compound & space group & system & theory & remark & result \\
\hline
amorphous Ge5P10Te85 & - & - & ML-r2SCAN+rVV10 & a learned potential made the glass & elastic modulus (E) 19.6 GPa \\
RbGdSe2 & Fd-3m & neutral Se vacancy, Se-rich & ML-r²SCAN & - & E_f 4.88 eV \\
BaAuO2 & C2/m & (001) surface & ML-r²SCAN & - & ionisation energy 2.51 eV \\
Li2PtSi & P-3m1 & neutral Pt vacancy, Pt-rich & ML-r²SCAN & - & E_f 2.70 eV \\